Estimated by a model fitted to DFT

stannite Ag2ZnSnS4(103) grown on rhombohedral MgTiO3(01-12) was studied in ML-predicted r²SCAN+rVV10, where its work of separation equals 0.8 J/m².
Within ML-predicted r²SCAN+rVV10, cubic C(111) grown on hexagonal Li3As(10-10) is found to have a work of separation of 1.6 J/m².
Within ML-predicted r²SCAN+rVV10, Fm-3m Al(111) on P21 HfZrO4(10-2) [ferroelectric hafnia (210)] (remark: this method failed a lab check: work of separation) is found to have a work of separation of 1.2 J/m².
Within ML-predicted r²SCAN+rVV10, tetragonal BaNb4O6(001) grown on tetragonal LaCuOSe(100) (remark: this method failed a lab check: work of separation) is found to have a work of separation of 1.5 J/m².
tetragonal TaMoN(001) grown on hexagonal Pd2Ge(10-10) was studied in ML-predicted r²SCAN+rVV10, where its work of separation equals 2.1 J/m².
Within ML-predicted r²SCAN+rVV10, β-Mn-type Mo3Al2C(110) grown on rhombohedral NiS(02-21) is found to have a work of separation of 3.1 J/m².
tetragonal Mo3B2(100) grown on orthorhombic PtO2(010) was studied in ML-predicted r²SCAN+rVV10 (remark: this method failed a lab check: work of separation), where its work of separation equals 4.5 J/m².
Within ML-predicted r²SCAN+rVV10, P63/mmc NiAs(10-10) on C2/m BaBiO3(111) (remark: this method failed a lab check: work of separation) is found to have a work of separation of 1.4 J/m².
Within ML-predicted r²SCAN+rVV10, hexagonal Re(0001) grown on cubic Lu2Ti2O7(110) (remark: this method failed a lab check: work of separation) is found to have a work of separation of 1.2 J/m².
Fm-3m Co2FeAl(110) on Pnma PtSi(011) was studied in ML-predicted r²SCAN+rVV10, where its work of separation equals 3.4 J/m².
Within ML-predicted r²SCAN+rVV10, monoclinic Pt3Si(110) grown on rhombohedral MgPSe3(0001) (remark: this method failed a lab check: work of separation) is found to have a work of separation of 0.7 J/m².
orthorhombic perovskite SrRuO3(100) grown on TaN(10-11) (P-62m) was studied in ML-predicted r²SCAN+rVV10, where its work of separation equals 3 J/m².